Machine-learning estimates, not calculations

{"compound": "CaF2", "space_group": "Fm-3m", "system": "first-neighbour pair formed by Mg occupying one Ca site and Br substituting for F", "method": "ML-estimated HSE06", "complex binding energy for total charge +3 [eV]": 0.64}